Properties predicted by machine learning (not first-principles results).

According to ML-DFT-r2SCAN, K$_{12}$Ca$_3$Ge$_3$Bi$_4$O$_{11}$ in Pmn2$_1$ has a static dielectric constant ε$_0$ of 10.4.